Estimates, from a fitted model

For each compound: ML-estimated melting point T_m [K]; ML-estimated thermal conductivity λ [W m⁻¹ K⁻¹]; ML-estimated energy of formation [eV/atom]
GeW (#62), 2000 12 -0.01
Cu₂LaP₂, 1600 12 -0.82
Cl₂SbSi, 430 1.6 -0.83
CeOSn₂, 1500 12 -1.72
AsCsS₃Zn, 880 0.76 -0.86
Cs9RbGd3I19, 890 0.49 -1.73
F₄Se, 250 1.3 -1.68
Rh₇Te₂, 1600 14 -0.14
Ti₀.₉Sb₀.₁Te₂, 1300 3.3 -0.71
Cs₂I₆Se, 710 0.42 -0.77
Pt₃Se₂Y₂ (#12), 1700 10 -1.25
Cl₃TaTe (#13), 740 1.1 -1.19
AgBr₆Cs₂Gd, 940 0.42 -1.86
Ga3Si (Imma), 510 40 -0.04
NiYb, 1200 24 -0.34
CaPb, 1300 32 -0.61
PZn, 1200 3.1 -0.30
Gd₃Pt₄, 1900 7.5 -1.14
Cl₄S, 250 1.3 -0.30
AlCsTe₂, 1100 1.0 -1.01
Ca₂Cu₅O₇, 1400 5.0 -1.45
CuLuO₃Sr, 1800 2.8 -2.79
CoGeNi, 1200 13 -0.24
O₂Xe, 420 3.4 0.13